Machine-learning estimates for known or invented materials (not first-principles results)

Within ML-DFT-r2SCAN, tetragonal Mg1 Nb4 Ni5 (P4/mmm, no. 123) is found to have an absorptive part of the interband relative permittivity at 1 eV of 40.9.
Ti7Zn2FeCuRh2 (P-62m) was studied in ML-DFT-r2SCAN, where its product of resistivity and electron mean free path along the least favourable axis equals 30.0 ×10⁻¹⁶ Ω m².